Machine-learning estimates, not calculations

ML-estimated DFT-HSE06 run on alpha-aluminum(III) oxide (R-3c, no. 167), Al-site vacancy adjacent to a C interstitial defect finished: binding energy (positive if they attract) (between neutral defects) = 8.74 eV
surrogate DFT-HSE06 run on germanium (Ge), Zn on a lattice site adjacent to a Li interstitial defect finished: binding energy (positive if they attract) (Fermi level at the conduction band's bottom) = 0.71 eV
ML-estimated DFT-HSE06 run on 3C-SiC (F-43m), Ag on Si's site next to interstitial H finished: binding energy (positive if they attract) (Ag_Si(-3) + H_i(+1) → Ag_Si–H_i(-2)) = 2.76 eV
ML-DFT-HSE06 run on zinc monoxide (ZnO), C atom occupying an O lattice site adjacent to an In atom occupying a Zn lattice site finished: binding energy (positive if they attract) (C_O(+4) + In_Zn(+1) → C_O–In_Zn(+5)) = -1.47 eV